Neural-network predictions for known or invented materials (not calculations).

With ML-r2SCAN+rVV10, we obtain for a-Si–Hf–O–N (24.3 at.% Si, 11.5 at.% Hf, 49.4 at.% O and 14.8 at.% N) (remark: a learned potential made the glass) a gravimetric density of 4.71 g/cm^3.
Calculations on the HfOs2Zr(001) surface (Amm2) with ML-DFT (r2SCAN) yield a surface energy γ of 2.46 J m-2.